Learned estimates of DFT results for known or invented materials (not calculations)

tin ditelluride deposited on germanium / ML-r²SCAN with hybrid band edges (remark: a learned potential made the glass; this method failed a lab check) / electron barrier height: 1.2 eV
Dy0.6Si0.4O1.24N0.31 deposited on 4H-SiC / ML-r²SCAN with hybrid band edges (remark: a learned potential made the glass; this method failed a lab check; 4f levels left out) / electron barrier height: 1.1 eV
Nd0.7La0.3O1.5 deposited on 4H-SiC / ML-r²SCAN with hybrid band edges (remark: a learned potential made the glass; this method failed a lab check; 4f levels left out) / electron barrier height: -0.2 eV
amorphous Ta1O1.52N0.65 on Ga2AsSb / ML-r²SCAN with hybrid band edges (remark: a learned potential made the glass; this method failed a lab check) / electron barrier height: 1.1 eV
Be0.9Er0.1O1.05 deposited on InGaP2 / ML-r²SCAN with hybrid band edges (remark: a learned potential made the glass; this method failed a lab check; 4f levels left out) / electron barrier height: 3.0 eV
erbium niobate deposited on tungsten disulfide monolayer / ML-r²SCAN with hybrid band edges (remark: a learned potential made the glass; this method failed a lab check; 4f levels left out) / electron barrier height: 1.1 eV
Ta0.6Ba0.4O1.9 deposited on 3C-SiC / ML-r²SCAN with hybrid band edges (remark: a learned potential made the glass; this method failed a lab check) / electron barrier height: 2.3 eV
amorphous Sn2Tm2O7 on 4H-SiC / ML-r²SCAN with hybrid band edges (remark: a learned potential made the glass; this method failed a lab check; 4f levels left out) / electron barrier height: -1.1 eV
amorphous Zr0.6Sr0.4O1.6 on Si / ML-r²SCAN with hybrid band edges (remark: a learned potential made the glass; this method failed a lab check) / electron barrier height: 1.5 eV
amorphous Ho0.6Si0.4O1.7 on Si / ML-r²SCAN with hybrid band edges (remark: a learned potential made the glass; this method failed a lab check; 4f levels left out) / electron barrier height: 2.1 eV
Ba2Y2O5 deposited on 4H-SiC / ML-r²SCAN with hybrid band edges (remark: a learned potential made the glass; this method failed a lab check) / electron barrier height: -0.3 eV
Mg2Nd2O5 deposited on silicon / ML-r²SCAN with hybrid band edges (remark: a learned potential made the glass; this method failed a lab check; 4f levels left out) / electron barrier height: 1.7 eV
Ga0.6Y0.4O0.91N0.39 deposited on molybdenum ditelluride monolayer / ML-r²SCAN with hybrid band edges (remark: a learned potential made the glass; this method failed a lab check) / electron barrier height: 1.2 eV
ZnMgO (Zn content 70%) deposited on gallium nitride / ML-r²SCAN with hybrid band edges (remark: a learned potential made the glass; this method failed a lab check) / electron barrier height: -0.3 eV
Nb0.8Si0.2O1.6 deposited on 4H-SiC / ML-r²SCAN with hybrid band edges (remark: a learned potential made the glass; this method failed a lab check) / electron barrier height: -0.2 eV
Hf0.6Sc0.4O1.31N0.33 deposited on silicon / ML-r²SCAN with hybrid band edges (remark: a learned potential made the glass; this method failed a lab check) / electron barrier height: 1.2 eV
Si0.8Nb0.2S2.1 deposited on gallium nitride / ML-r²SCAN with hybrid band edges (remark: a learned potential made the glass; this method failed a lab check) / electron barrier height: 1.7 eV
Sm0.8Sc0.2O1.5 deposited on InGaP2 / ML-r²SCAN with hybrid band edges (remark: a learned potential made the glass; this method failed a lab check; 4f levels left out) / electron barrier height: 1.6 eV
amorphous Ta0.8Mg0.2O2.2 on 4H-SiC / ML-r²SCAN with hybrid band edges (remark: a learned potential made the glass; this method failed a lab check) / electron barrier height: 0.4 eV
Ca0.7Ga0.3O0.99N0.11 deposited on Ga2AsP / ML-r²SCAN with hybrid band edges (remark: a learned potential made the glass; this method failed a lab check) / electron barrier height: 0.7 eV
Al0.6Ge0.4O1.7 deposited on AlGaAs2 / ML-r²SCAN with hybrid band edges (remark: a learned potential made the glass; this method failed a lab check) / electron barrier height: 0.6 eV
Si0.6Lu0.4O1.8 deposited on indium arsenide / ML-r²SCAN with hybrid band edges (remark: a learned potential made the glass; this method failed a lab check) / electron barrier height: 4.3 eV
Tm0.6Si0.4O1.24N0.31 deposited on gallium nitride / ML-r²SCAN with hybrid band edges (remark: a learned potential made the glass; this method failed a lab check; 4f levels left out) / electron barrier height: 2.2 eV
Sc0.7Hf0.3O1.65 deposited on SiGe3 / ML-r²SCAN with hybrid band edges (remark: a learned potential made the glass; this method failed a lab check) / electron barrier height: 2.4 eV